Surrogate-model predictions

According to ML-r2SCAN+rVV10, I4/m Ti4O5(100) on F-43m gallium arsenide (111)B (remark: this method failed a lab check: work of separation) has a work of separation of 2.1 J/m².

According to ML-r2SCAN+rVV10, C2/m Nb2Se(001) on Fm-3m BaTe(100) (remark: this method failed a lab check: work of separation) has a work of separation of 0.6 J/m².

At the ML-r2SCAN+rVV10 level, R-3 barium hexafluorostannate (11-20) on R-3c Ba3W2O9(11-20) shows a work of separation of 0.4 J/m².

According to ML-r2SCAN+rVV10, P4/mmm CuAu(001) on Fm-3m thorium(111) has a work of separation of 3.3 J/m².

At the ML-r2SCAN+rVV10 level, I41md niobium phosphide (101) on Cmcm niobium monoboride (010) shows a work of separation of 4.3 J/m².

At the ML-r2SCAN+rVV10 level, Pm-3m HoMg(110) on P-6m2 tungsten carbide (11-20) shows a work of separation of 3.4 J/m².

At the ML-r2SCAN+rVV10 level, Pm-3m LaPd3(100) on P63/mmc sodium arsenide (0001) (remark: this method failed a lab check: work of separation) shows a work of separation of 1.4 J/m².

According to ML-r2SCAN+rVV10, AgMg(110) on top of β-gallia-structured gallium oxide (010) (remark: this method failed a lab check: a work of adhesion's change between two substrates) has a work of separation of 2.3 J/m².

According to ML-r2SCAN+rVV10, Pm-3m Ni3Si(100) on P63/mmc MnSb(10-11) has a work of separation of 3.4 J/m².

According to ML-r2SCAN+rVV10, I-43d yttrium sesquicarbide (110) on F-43m copper(I) iodide (110) (remark: this method failed a lab check: work of separation) has a work of separation of 1.6 J/m².

According to ML-r2SCAN+rVV10, P6/mmm yttrium disilicide (11-20) on Pm-3m TmAu(110) has a work of separation of 2 J/m².

According to ML-r2SCAN+rVV10, Fd-3m HfMo2(111) on Ccce AuSn4(010) has a work of separation of 3.5 J/m².

At the ML-r2SCAN+rVV10 level, Pm-3m AuZn(100) on P4/nmm bismuth oxychloride (001) (remark: this method failed a lab check: work of separation) shows a work of separation of 0.4 J/m².

According to ML-r2SCAN+rVV10, Fm-3m yttrium dihydride (111) on Pm-3m YbIn(111) has a work of separation of 1.6 J/m².

According to ML-r2SCAN+rVV10, Pnma NdRhO3(001) on Amm2 barium titanate (010) has a work of separation of 2.6 J/m².

At the ML-r2SCAN+rVV10 level, Cmcm tantalum monoboride (010) on P42/mnm chromium dioxide (110) shows a work of separation of 3.8 J/m².

At the ML-r2SCAN+rVV10 level, Pm-3m SmRh(111) on P3121 germanium dioxide (01-11) (remark: this method failed a lab check: work of separation) shows a work of separation of 3.5 J/m².

According to ML-r2SCAN+rVV10, Im-3m Mo(110) on P6/mmm YB2(11-20) has a work of separation of 3.7 J/m².

At the ML-r2SCAN+rVV10 level, Pm-3m NiAl(110) on Fm-3m AgBr(110) (remark: this method failed a lab check: work of separation) shows a work of separation of 1.3 J/m².

At the ML-r2SCAN+rVV10 level, P63/mmc Zr3Al3C5(0001) on Fd-3m LaPt2(111) shows a work of separation of 3.3 J/m².

According to ML-r2SCAN+rVV10, Fm-3m aluminum(100) on P4/mmm NbRu(101) has a work of separation of 3.6 J/m².

At the ML-r2SCAN+rVV10 level, Pnnm copper diselenide (101) on P-4m2 CdZnTe2(100) [zincblende (110)] (remark: this method failed a lab check: work of separation) shows a work of separation of 0.3 J/m².

According to ML-r2SCAN+rVV10, Fd-3m ZrW2(110) on Fm-3m rubidium iodide (110) (remark: this method failed a lab check: work of separation) has a work of separation of 0.7 J/m².

According to ML-r2SCAN+rVV10, P-3m1 CaZn2As2(10-11) on Fm-3m Na2Se(111) has a work of separation of 0.5 J/m².

According to ML-r2SCAN+rVV10, Pm-3m NdZn(100) on Fm-3m thorium mononitride (100) has a work of separation of 2.6 J/m².

At the ML-r2SCAN+rVV10 level, Pm-3m Pd3Sn(100) on P63/mmc osmium(0001) shows a work of separation of 4.4 J/m².

According to ML-r2SCAN+rVV10, palladium(001) on top of rhenium diboride (10−10) (remark: this method has passed no lab check, and failed one on pairs that react) has a work of separation of 4.8 J/m².

According to ML-r2SCAN+rVV10, P4/mmm TaRu(111) on P4/mbm Nb3B2(111) has a work of separation of 4.8 J/m².

At the ML-r2SCAN+rVV10 level, P-6m2 tantalum nitride (10-10) on F-43m copper(I) bromide (110) (remark: this method failed a lab check: work of separation) shows a work of separation of 0.5 J/m².

At the ML-r2SCAN+rVV10 level, P6/mmm YbSi2(11-20) on F-43m CdS(111)A (remark: this method failed a lab check: work of separation) shows a work of separation of 1.2 J/m².

According to ML-r2SCAN+rVV10, F-43m copper(I) iodide (110) on Fm-3m rubidium telluride (110) has a work of separation of 0.5 J/m².

At the ML-r2SCAN+rVV10 level, P21/m Pt6Si5(001) on Pnnm Pd2B(010) shows a work of separation of 2.8 J/m².